compound, symmetry, method, shear modulus of elasticity [GPa]
C14H10F2N2O2, P21/c, ML-r2SCAN+rVV10, 6.2
Ga4AuCu3Te8, "P1, no. 1", ML-r2SCAN+rVV10, 25.3
Ca2Bi4Te5Cl2, R-3m, ML-r2SCAN+rVV10, 14.7
Mn2Te3Zn, "P4/mmm, no. 123", ML-r²SCAN, 19.1
MnC4Ga6, "Immm, no. 71", ML-r²SCAN, 74
Cu2Hf2Y2O, "I4/mmm, no. 139", ML-r²SCAN, 52
Rh4Pt4FeGa4Mn3, "C2/m, no. 12", ML-r²SCAN, 74
La2FeCu, P4/mmm, ML-r²SCAN, 18.5
ZrU3Sb5, "P63/mcm, no. 193", ML-r²SCAN, 41.4
RbTi3TaSi6V2, "Amm2, no. 38", ML-r²SCAN, 63
Pd2SiSe4, "P21/c, no. 14", ML-r2SCAN+rVV10, 14.8
ZrY2CaAs4, "P2/m, no. 10", ML-r²SCAN, 54
NbMnZn2O6, "P21/m, no. 11", ML-r2SCAN+U, 76
In3Al13S21, Cm, ML-r²SCAN, 19.6
MnCsTe2, "P-3m1, no. 164", ML-r²SCAN, 10.2
Ga5Pt2Ba, "Immm, no. 71", ML-r²SCAN, 41.2
Sr6CrIn2As4Pd9, "R3m, no. 160", ML-r²SCAN, 27.3
Pt4Ta3Ti, "Pmm2, no. 25", ML-r²SCAN, 102
W4B4N11S, "P-3m1, no. 164", ML-r2SCAN+rVV10, 86
Ir4V5Nb3B8, "Pm, no. 6", ML-r²SCAN, 168
KSrNb2O6, Fm-3m, ML-r²SCAN, 114
Ti4GaGe, Pmma, ML-PBEsol, 71
TmTaOs2, P4/mmm, ML-r²SCAN, 113
AgPtSc4, "P4/mmm, no. 123", ML-r²SCAN, 39.5